Estimated by a model fitted to DFT

At the surrogate r2SCAN+rVV10 level, I4/mmm MoSi2(110) on P63/mmc Pr(0001) shows an interfacial work of separation of 3.02 J m-2.
According to surrogate r2SCAN+rVV10, the W(100) (Pm-3n)/SrSi6N8(010) (Imm2) interface (remark: this method failed a lab check: work of separation) has an interfacial work of separation of 3.46 J m-2.
At the surrogate r2SCAN+rVV10 level, P-6m2 ZrTe(10-10) on C2/c BiO2(100) (remark: this method failed a lab check: work of separation) shows an interfacial work of separation of 0.31 J m-2.
According to surrogate r2SCAN+rVV10, Pnma BeAl2O4(100) on Fm-3m K2S(111) has an interfacial work of separation of 1.41 J m-2.
According to surrogate r2SCAN+rVV10, P63/mmc RhTe(10-10) on Pm-3m KMgH3(110) (remark: this method failed a lab check: work of separation) has an interfacial work of separation of 1.2 J m-2.
According to surrogate r2SCAN+rVV10, the Ga(001) (Cmce)/Ti3B4(001) (Immm) interface has an interfacial work of separation of 2.92 J m-2.
According to surrogate r2SCAN+rVV10, the AuSn(10-11) (P63/mmc)/Ti4O5(001) (I4/m) interface has an interfacial work of separation of 1.43 J m-2.
According to surrogate r2SCAN+rVV10, I4/m Nb5Te4(110) on I-42m Zr3GeO8(101) (remark: this method failed a lab check: work of separation) has an interfacial work of separation of 1.15 J m-2.
According to surrogate r2SCAN+rVV10, the Tc(0001) (P63/mmc)/CuAl2(110) (I4/mcm) interface has an interfacial work of separation of 4.4 J m-2.
At the surrogate r2SCAN+rVV10 level, the Ta4AlC3(0001) (P63/mmc)/InBO3(10-11) (R-3c) interface (remark: this method failed a lab check: work of separation) shows an interfacial work of separation of 2.4 J m-2.
At the surrogate r2SCAN+rVV10 level, the AgCuS(100) (Cmcm)/MgAl2Se4(0001) (R-3m) interface shows an interfacial work of separation of 0.25 J m-2.
At the surrogate r2SCAN+rVV10 level, Na(110) on Sc-ended ScB2(0001) (aluminium diboride structure) (remark: this method has passed no lab check, and failed one on pairs that react) shows an interfacial work of separation of 1.09 J m-2.
At the surrogate r2SCAN+rVV10 level, Pm-3n Nb3Ge(111) on P-3m1 BaMg2P2(0001) (remark: this method failed a lab check: work of separation) shows an interfacial work of separation of 2.38 J m-2.
At the surrogate r2SCAN+rVV10 level, the TiH2(101) (I4/mmm)/MnAl(001) (P4/mmm) interface shows an interfacial work of separation of 2.9 J m-2.
At the surrogate r2SCAN+rVV10 level, I4/mcm Mo5Si3(101) on Fm-3m Ir(111) shows an interfacial work of separation of 5.16 J m-2.
At the surrogate r2SCAN+rVV10 level, the Nb3Se4(10-10) (P63/m)/Mo3Ga(100) (Pm-3n) interface shows an interfacial work of separation of 2.28 J m-2.
According to surrogate r2SCAN+rVV10, P63/mmc PtSn(10-10) on Pnma Ru2Si(100) has an interfacial work of separation of 2.93 J m-2.
At the surrogate r2SCAN+rVV10 level, the TaRu(110) (P4/mmm)/ZnGa2O4(100) (Fd-3m) interface (remark: this method failed a lab check: work of separation) shows an interfacial work of separation of 3.28 J m-2.
According to surrogate r2SCAN+rVV10, Pnma ScAlO3(100) on P-1 Nb2Se9(010) has an interfacial work of separation of 0.64 J m-2.
At the surrogate r2SCAN+rVV10 level, Pmmn CuTe(001) on P4/mmm SrNb4O6(001) shows an interfacial work of separation of 1.13 J m-2.
At the surrogate r2SCAN+rVV10 level, the Pt2Ge(11-21) (P-62m)/ScPt3(111) (Pm-3m) interface shows an interfacial work of separation of 3.28 J m-2.
At the surrogate r2SCAN+rVV10 level, the GdTaO4(11-1) (P2/c)/Rb2PtCl6(100) (Fm-3m) interface shows an interfacial work of separation of 0.28 J m-2.
According to surrogate r2SCAN+rVV10, the LaPd3(100) (Pm-3m)/VIr3(110) (Pm-3m) interface has an interfacial work of separation of 4.19 J m-2.
At the surrogate r2SCAN+rVV10 level, Fd-3m YRh2(110) on Fd-3m Ca2Nb2O7(110) (remark: this method failed a lab check: work of separation) shows an interfacial work of separation of 1.34 J m-2.